Surrogate-model predictions

With ML-r2SCAN+rVV10, we obtain for TaGe2(10-10) [P6222]/Si2N2O(110) [Cmc21] (remark: this method failed a lab check: work of separation) a work of separation of 2.33 J/m².